# Approximate values from a learned model for real and hypothetical materials

compound & symmetry & system & method & remark & result \\
\hline
BeCuSi4BAs6 & I-4 & - & ML-r2SCAN & - & bulk modulus 89 GPa \\
Mg₀.₉₃₇₅Hg₀.₀₆₂₅Te/Hg₀.₆₈₇₅Cd₀.₃₁₂₅Se₀.₁₈₇₅Te₀.₈₁₂₅ heterojunction on CdS₀.₁₈₇₅Te₀.₈₁₂₅(110) & - & - & ML-HSE06 + SOC & this method failed a lab check & CBO (Hg₀.₆₈₇₅Cd₀.₃₁₂₅Se₀.₁₈₇₅Te₀.₈₁₂₅ − Hg₀.₀₆₂₅Mg₀.₉₃₇₅Te) -1.58 eV \\
intermetallic Pd₂Cu & Pnma, orthorhombic & (001) facet & ML-r2SCAN & - & work function Φ 4.90 eV \\
magnesium indium germanide (Mg₅In₁₅Ge₁₂) & Fmmm, orthorhombic & - & ML-LDA & - & bulk modulus 55 GPa \\
antifluorite lithium oxide (111) on fcc gold(111) & - & - & ML-r²SCAN+rVV10 & this method failed a lab check & work of separation (WoS) 0.67 J/m² \\
Mg3Bi7O13Br & F-43c & - & ML-r2SCAN & without LO-TO splitting & highest optical phonon frequency at Γ 673 cm^-1 \\
C₉H₉ClO₃ & P2₁, monoclinic & - & ML-DD-RSH-CAM with spin-orbit coupling & - & predicted VBM–CBM gap 6.32 eV \\
Ru & Fd-3m & dilute In solute & ML-r2SCAN & - & impurity solution energy relative to its pure element 0.96 eV \\